# Estimates from a network trained on simulations for known or invented materials

Rb2LiRuCl6 (space group P-3m1) / ML-DFT-HSE06 / estimated VBM–CBM gap 2.0 eV
Li5MnN4 (space group Pmmn) / ML-DFT-HSE06 / estimated VBM–CBM gap 1.9 eV
AgMgGaS3 (space group I-42d) / ML-DFT-HSE06 / estimated VBM–CBM gap 2.8 eV
tetragonal Zr2TiGeO8 (space group I-42m, #121) / ML-DFT-HSE06 / estimated VBM–CBM gap 4.7 eV
orthorhombic AgCd2GaS4 (space group Pmn2_1, #31) / ML-DD-RSH-CAM with spin-orbit coupling / estimated VBM–CBM gap 2.9 eV
NbSeF2 (space group Immm) / ML-DFT-HSE06 / estimated VBM–CBM gap 0.8 eV
trigonal Sr2Ga2S5 (space group P-3m1, #164) / ML-DFT-HSE06 / estimated VBM–CBM gap 1.3 eV
hexagonal ZrMnO4 (space group P6/mmm, #191) / ML-G0W0 with spin-orbit coupling / estimated VBM–CBM gap 3.0 eV
LiGaGe2Se6 (space group Cc) / an ML model of an optimally tuned hybrid with spin-orbit coupling / estimated VBM–CBM gap 2.9 eV
monoclinic Na2ZnRhN4 (space group P2/c, #13) / ML-DFT-HSE06 / estimated VBM–CBM gap 0.2 eV
rhombohedral LiBiSe2 (space group R-3m, #166) / ML-HSEsol / estimated VBM–CBM gap 1.5 eV
rhombohedral Na3Lu2F9 (space group R-3c, #167) / ML-DFT-HSE06 / estimated VBM–CBM gap 8.5 eV
cubic ZnCoAl4O8 (space group F-43m, #216) / ML-DFT-HSE06 / estimated VBM–CBM gap 5.0 eV
triclinic AcBN2 (space group P-1, #2) / ML-GW (G0W0 from r²SCAN) / estimated VBM–CBM gap 3.5 eV
monoclinic CdZn2S3 (space group Cc, #9) / ML-HSE06+D3 / estimated VBM–CBM gap 2.9 eV
triclinic C26H22CuN8O12 (space group P-1, #2) / ML-DFT-HSE06 / estimated VBM–CBM gap 3.5 eV
monoclinic MgHg2S3 (space group Cc, #9) / ML-HSE06 with spin-orbit coupling / estimated VBM–CBM gap 1.6 eV
RbAlSe2 (space group I4/mcm) / an ML model of an optimally tuned hybrid with spin-orbit coupling / estimated VBM–CBM gap 4.7 eV
orthorhombic PtCr7N16 (space group Amm2, #38) / ML-DFT-HSE06 / estimated VBM–CBM gap 0.0 eV
trigonal EuZnGaSi5As2 (space group P-3m1, #164) / ML-DFT-HSE06 / estimated VBM–CBM gap 0.3 eV
hexagonal chromic anhydride (space group P6_322, #182) / ML-DFT-HSE06 / estimated VBM–CBM gap 2.6 eV
Tl3SbSe3 (space group P213) / ML-DFT-HSE06 / estimated VBM–CBM gap 1.6 eV
Ba3SiAs4 (space group Pnma) / ML-DFT-HSE06 / estimated VBM–CBM gap 1.4 eV
monoclinic Cd4(SH)S3Br (space group P2_1/m, #11) / ML-HSE06+D3 / estimated VBM–CBM gap 2.6 eV
monoclinic La2(SO4)(TeO3)2 (space group C2/c, #15) / ML-DFT-HSE06 / estimated VBM–CBM gap 5.5 eV
IrTaO5 (space group P4/nmm) / ML-DFT-HSE06 / estimated VBM–CBM gap 0.0 eV
BeInPSe (space group R3m) / ML-DFT-HSE06 / estimated VBM–CBM gap 2.1 eV
monoclinic Ti(SO4)2·2H2O (space group P2_1/c, #14) / ML-DFT-HSE06 / estimated VBM–CBM gap 4.4 eV
rhombohedral K3Rb2Au5 (space group R-3m, #166) / ML-DFT-HSE06 / estimated VBM–CBM gap 1.3 eV
monoclinic K3NaSi2Bi4Te12 (space group C2/m, #12) / ML-DFT-HSE06 / estimated VBM–CBM gap 1.3 eV
orthorhombic Se4S3 (space group Pnma, #62) / ML-DD-r²SCANH / estimated VBM–CBM gap 3.0 eV
orthorhombic YMgInCl6 (space group Pmmm, #47) / ML-DFT-HSE06 / estimated VBM–CBM gap 4.2 eV